Ba₃GdSb₃ (space group Cc); ML-r2SCAN+rVV10; m_e* 0.8 m0